Machine-learning estimates for known or invented materials.

With ML-r²SCAN+rVV10 with HSE06 band edges, we obtain for Sr(111) in contact with rock salt-type LiF(001) an electron barrier of 4.25 eV. With ML-r²SCAN+rVV10 with HSE06 band edges, we obtain for a H interstitial in BaS2 (space group C2/c) (remark: further charges may be stable) a transition level above valence band (+1/0) of 1.44 eV. Calculations on a PtGa2 contact on BP(110) with ML-DFT (r2SCAN) yield an interface energy of 1.70 J/m². Calculations on Sn(100) in contact with orthorhombic perovskite-type NaTaO3(001) with ML-r²SCAN+rVV10 with HSE06 band edges yield an electron barrier of 0.07 eV. Calculations on AlCuGeSiAs4 (space group Pc) with ML-hybrid DFT (HSE06) yield an estimated band gap of 1.08 eV. Calculations on a substitutional N impurity at the O site in LaMnO5As (space group P-1) (growth conditions giving the lowest defect formation energy) with ML-r²SCAN with HSE06 band edges (remark: further charges may be stable) yield a formation energy with Fermi level in mid gap of 3.03 eV. With ML-DFT (r2SCAN), we obtain for amorphous SiO2/HfO2 with a mixed-oxide dipole layer (75% Ti, 25% Zr) (remark: a learned potential made the glass; this method failed a lab check; the HfO2 is largely crystalline) a threshold shift of -0.066 V. With an ML model of the study of adsorption in HSE06+D4 (starting from r²SCAN's structures), we obtain for Pd2ZrAs2(110) surface (space group I4/mmm) an adsorption energy of O by HSE06+D4 of -0.18 eV. With ML-DFT (r2SCAN), we obtain for La8SiAs7Pt8 (space group P63/mmc) an energy of formation of -1.42 eV per atom. Calculations on a dilute Nb solute in Ag (space group Fm-3m) with ML-DFT (r2SCAN) yield a heat of solution from its element of 1.84 eV. Calculations on Te on Sb's site in FrAc2SbTe2 (space group P21) (in the growth that favours it most) with ML-r²SCAN+rVV10 with HSE06 band edges (remark: further charges may be stable) yield a formation energy with Fermi level in mid gap of -0.36 eV. With ML-r²SCAN+rVV10, we obtain for V2AlC(0001) on top of CrO2(100) (remark: this method failed a lab check) a work of separation of 5.04 J/m². Calculations on amorphous As34Ga29Te27Se10 with an ML model of a learned potential yield a density of 4.93 g/cm³. Calculations on the (10-1) surface of Ge2Te5 (space group C2/c) (from the bulk band edges) with ML-r²SCAN+rVV10 yield an ionization potential of 4.91 eV. Calculations on F on O's site in Ge(TeO3)2 (space group P21/c) with ML-hybrid DFT (HSE06) (remark: further charges may be stable) yield a transition level above valence band (+1/0) of 3.23 eV. Calculations on the CaTiO3/PbTiO3 heterojunction on BiScO3(001) with an ML model of a dielectric-dependent hybrid + spin-orbit coupling (remark: this method failed a lab check) yield a hole barrier from the first layer into the second of -0.97 eV. With ML-r²SCAN and r²SCAN+rVV10, we obtain for BeCdS2 (space group C2) a static permittivity of 8.8. With ML-DFT (r2SCAN), we obtain for SiTiMgOxNy glass (Si:Ti:Mg = 69:26:5, O:N = 65:35) (remark: a learned potential made the glass) an estimated gap with tail states of 1.96 eV. With ML-r²SCAN+rVV10, we obtain for Cu3Au(111) in contact with K-terminated cubic perovskite-type KMgF3(001) (remark: this method failed a lab check) a work of separation of 0.32 J/m². With ML-hybrid DFT (HSE06), we obtain for Ge11S76Sb13 glass (remark: a learned potential made the glass) an estimated gap without tail states of 2.56 eV. Calculations on Fm-3m CaTe(100) on R3m InSe(0001) with ML-r²SCAN+rVV10 with HSE06 band edges yield a valence offset (film less substrate) of 0.96 eV. With ML-r²SCAN+rVV10, we obtain for bilayer Ti2SbTe2 (remark: this method failed a lab check) a work of separation of 0.382 J/m². With ML-DFT (r2SCAN), we obtain for Zr5B6(010) surface (space group Cmmm) a work function of 3.48 eV. With ML-DFT (r2SCAN), we obtain for Ga and V on each other's sites in Cu6Ga3Zn7V9 (space group C2) (charge: 0) an energy to exchange two nearby atoms of 0.32 eV.